{"formula": "Zr4Ru7Si2Sb2", "sg": "Cmm2, orthorhombic", "xc": "ML-DFT-r2SCAN", "bulk modulus [GPa]": 208}
{"formula": "SnCd", "sg": "P-6m2, hexagonal", "xc": "ML-DFT-r2SCAN", "bulk modulus [GPa]": 52}
{"formula": "Fe14AlSn", "sg": "P4/mmm, tetragonal", "xc": "ML-DFT-r2SCAN", "bulk modulus [GPa]": 160}
{"formula": "CaThAg2Sn2", "sg": "P-4m2, tetragonal", "xc": "ML-DFT-r2SCAN", "bulk modulus [GPa]": 67}